# Predictions of a model fitted to DFT (not calculations)

According to ML-r2SCAN with HSE06 band edges, antisite magnesium on the silver sublattice (MgAg) in AgMg2GaS4 (space group I-42m, tetragonal) (in the growth that favours it most) (remark: further charges may be stable) has a formation energy ΔE_f with the Fermi level at the center of the bandgap of 0.22 eV.
According to ML-r2SCANh, Li2TeO3 (space group P-1) has a static relative permittivity of 6.6.
At the ML-r²SCAN level, a neutral missing sodium atom (VNa) in Na3LiU3S8 (space group R-3m, rhombohedral) (Na-rich) shows a ΔE_f of 2.66 eV.
According to ML-HSE06, Pt2SnS6 (space group C2/m, monoclinic) has an optical dielectric constant of 8.9.